Machine-learning estimates, not calculations

* monoclinic HfO2, Cu on Hf's site next to F on O's site: surrogate HSE06 (remark: shallow levels aren't counted) CBM-referenced depth of ε(0/-1) 4.03 eV
* Sc2O3, interstitial Ta atoms [+5], bixbyite: surrogate HSE06 energy barrier for diffusion (excluding formation) 2.34 eV
* theta-Al2O3 (C2/m), Li at a site normally held by Al adjacent to an empty Al lattice site: surrogate HSE06 reaction energy gain for Li_Al(-2) + v_Al(-1) → Li_Al–v_Al(-3) -0.39 eV
* fluorite CaF2, complex formed by a strontium dopant on a calcium site and a vanadium interstitial: ML-hybrid DFT (HSE06) (remark: shallow levels aren't counted) (+1/0) CTL below the CBM 2.05 eV
* rutile (TiO2), single Ga atom replacing Ti and one S atom in place of a host O atom side by side: surrogate HSE06 (remark: shallow levels aren't counted) energy of the +5/+3 transition above the valence band top 1.21 eV
* Si2N2O (Cmc21), nearest-neighbor pair of a V_N vacancy and N substituting for O: estimated HSE06 complex binding energy, N_O(-1) + v_N(0) → N_O–v_N(-1) 0.39 eV
* HfSiO4 (I41/amd), migration of interstitial Au, zircon-type, charge +3: ML-estimated HSE06 migration barrier 0.98 eV
* hexagonal BN, nearest-neighbour configuration of As on the B sublattice and the Hf_B substitutional defect: estimated HSE06 complex binding energy, As_B(+1) + Hf_B(+1) → As_B–Hf_B(+2) -0.42 eV
* beta-Ga2O3 (C2/m), Mg_Ga substitutional defect and the Se-on-O substitution on neighbouring sites: estimated HSE06 binding energy, neutral complex from neutral partners 0.94 eV
* diamond, vacancy of C next to interstitial Li: estimated HSE06 binding energy (positive if they attract) (between neutral defects) 7.14 eV
* zinc-blende ZnS, Be_Zn-C_i pair: ML-HSE06 (remark: shallow levels aren't counted) thermodynamic -1/-2 level above the valence band 2.83 eV
* zircon-type ZrSiO4, H atom at an interstitial site beside substitutional Fe on the Zr sublattice: ML-predicted HSE06 (remark: shallow levels aren't counted) 0/-1 thermodynamic level below the CBM 2.88 eV
* monoclinic ZrO2 (P21/c), N on the O site paired with P substituting for O: ML-estimated HSE06 binding energy evaluated at the conduction band's bottom -0.12 eV
* InGaZnO4 (P2/m), Ag replacing a Ga atom next to a Na_i interstitial, an ordered alloy: surrogate HSE06 (remark: shallow levels aren't counted) 0/-1 level below the conduction band minimum 1.94 eV
* zinc-blende GaAs (F-43m), As on Ga's site next to Ge on Ga's site: ML-estimated HSE06 pair binding energy for a Fermi level at the conduction band's bottom 0.08 eV
* GeO2 (P3121), interstitial N diffusion, α-quartz, charge +1: estimated r2SCAN hopping barrier for long-range diffusion 1.32 eV
* wurtzite GaN, complex of C in place of one Ga atom and a Zr atom occupying a Ga site: ML-predicted HSE06 (remark: shallow levels aren't counted) +2/+1 level, VBM-referenced 2.67 eV
* bixbyite In2O3 (Ia-3), one C atom in place of a host O atom and the Cl interstitial side by side: ML-HSE06 energy lowering upon pairing, C_O(+4) + Cl_i(+1) → C_O–Cl_i(+5) -0.91 eV
* rhombohedral LaAlO3, P substituting for O as a nearest neighbour of one N atom in place of a host O atom: surrogate HSE06 binding energy, neutral complex from neutral partners 1.48 eV
* Cu2O (Pn-3m), complex of Mg occupying one Cu site and Cr at an interstitial site at nearest-neighbour separation: ML-predicted HSE06 neutral complex dissociation energy 0.85 eV
* alpha-quartz SiO2 (P3221), Mg_Si-Sb_Si pair: estimated HSE06 energy gain upon Mg_Si(+1) + Sb_Si(+1) → Mg_Si–Sb_Si(+2) 0.26 eV
* diamond cubic elemental silicon, substitutional C dopant next to the vanadium interstitial: ML-predicted DFT-HSE06 (remark: shallow levels aren't counted) transition level above valence band (+1/0) 0.79 eV
* tetragonal SrTiO3 (I4/mcm), Al in place of one Ti atom next to K on the Sr site: ML-estimated HSE06 (remark: shallow levels aren't counted) energy of the 0/-2 transition below the conduction band bottom 2.85 eV
* Hf0.5Zr0.5O2 in hafnia's polar orthorhombic form, with Hf and Zr in alternate (001) planes, nearest-neighbour pair of the Be-on-Hf substitution and the Fe_Zr substitutional defect: ML-predicted HSE06 (remark: shallow levels aren't counted) ε(+1/0) measured down from the conduction band edge 4.72 eV
* TiC, Sn_C + V_C complex, rock-salt: surrogate r2SCAN migration energy 4.9 eV
* zinc-blende ZnSe (F-43m), Co at an interstitial site next to interstitial Cl: ML-predicted HSE06 binding energy for Cl_i(+1) + Co_i(+1) → Cl_i–Co_i(+2) 0.17 eV
* bromellite (BeO), N substituting for O beside B at a Be site: ML-predicted HSE06 binding energy of the -2 complex 0.37 eV
* w-AlN, Mg at an Al site beside a Cd_Al substitution: estimated HSE06 (remark: shallow levels aren't counted) 0/-1 thermodynamic level (from VBM) 0.7 eV
* rutile SnO2 (P42/mnm), Be substituting for Sn directly beside H at an interstitial site: surrogate HSE06 binding energy of the pair in charge state -1 1.72 eV
* α-SnO, Al on Sn's site next to Te on O's site: estimated HSE06 binding energy of the complex formed via Al_Sn(0) + Te_O(0) → Al_Sn–Te_O(0) 0.41 eV
* zinc-blende GaP (F-43m), Cd_Ga-Li_Ga pair: ML-HSE06 binding energy (positive if they attract) (Cd_Ga(-1) + Li_Ga(0) + h⁺ → Cd_Ga–Li_Ga(0)) 0.51 eV
* Pt, interstitial He, fcc: ML-predicted r2SCAN kinetic barrier to long-range diffusion 0.65 eV